We used a machine-learned model to estimate what the named method would give for every value below; these are not calculations or measurements. Some random noise has been added.

The value we adopt for the ML-estimated HSE binding energy (positive if they attract) (between neutral defects) of the strontium-zinc pair (Sr_W–Zn_W) in 2H-tungsten diselenide (P63/mmc, hexagonal) is 0.6 eV.
The ML-estimated HSE prediction for the binding energy (positive if they attract) (between neutral defects) of N on O's site next to S on O's site in HfZrO4 (Pc, an ordered alloy) is 0.7 eV.
For the association energy for neutral pair from neutral constituents (energy released on pairing) for Li on Si's site next to Se on O's site in ZrSiO4 (I41/amd), the ML-estimated HSE value is 5.68 eV.
For Bi on Te's site next to O on Te's site in zinc-blende CdTe (F-43m), ML-estimated HSE gives the pairing energy (energy cost of separating the pair) for neutral defects as 0.43 eV.
System: a vacancy of Al next to interstitial Ag in rhombohedral LaAlO3 (R-3c); functional: ML-estimated HSE; pairing energy (neutral defects, energy cost of separating the pair): about 7.6 eV.
For a pair made of chlorine on the oxygen site and tungsten on the scandium site (Cl<sub>O</sub>–W<sub>Sc</sub>) in cubic Sc<sub>2</sub>O<sub>3</sub>, the binding energy of the complex (neutral defects, isolated defects minus complex) at the ML-estimated HSE level of theory is about 0.3 eV.
In the ML-estimated HSE description of a vacancy of N next to interstitial Al in BN (F-43m), the E_b (positive means attraction) for neutral defects is 5.3 eV.
With exchange and correlation described by ML-estimated HSE, the binding energy (neutral defects, positive = bound) for Cr on In's site next to interstitial Ta in CuAu-I ordered InGaAs2 (P-4m2, an ordered alloy) is about 1.4 eV.
What does ML-estimated HSE give for the binding energy (positive if they attract) (between neutral defects) of the H_{O}-C_{Be} associate in bromellite (beryllium monoxide)? 2.55 eV.
At the ML-estimated HSE level, the binding energy (neutral pair from neutral constituents, > 0 is attractive) for the (Cr_i + P_Hf) complex in m-HfO2 is about 3.52 eV.
The ML-estimated HSE binding energy for neutral defects (> 0 is attractive) for a H_{S}-V_{S} pair in 2H-WS2 (P63/mmc) is 0.46 eV.
Based on ML-estimated HSE, the binding energy (positive if they attract) (between neutral defects) for Sr_Mg–V_Mg in rock-salt MgO is estimated at about 0.2 eV.
Property: binding energy (positive if they attract) (between neutral defects); system: a Ti_i-Ni_i pair in HfO2 (hafnium dioxide) (Pca21); ML-estimated HSE value: about 0.55 eV.
Method: ML-estimated HSE; property: neutral binding energy (referenced to the two isolated neutral defects, positive if pairing is favoured); structure: the nearest-neighbour configuration of Na on the Mo sublattice and a vacant Se site in 1L-MoSe2; value: 2.86 eV.
The ML-estimated HSE result for the neutral-pair binding energy (positive when the pair is more stable than its separate neutral parts) of an adsorbed Cu atom paired with C at a site normally held by Mo at nearest-neighbour distance in 1L-MoTe2 is about 2.9 eV.
System: Mn on Hf's site next to P on O's site in HfSiO4 (I41/amd); functional: ML-estimated HSE; binding energy of the complex (isolated defects minus complex) for neutral pair from neutral constituents: about 3.9 eV.
The ML-estimated HSE result for the pair binding energy (energy cost of separating the pair) for neutral defects of a defect pair of interstitial chlorine and a gold-on-indium substitution in zincblende InP is 1.1 eV.
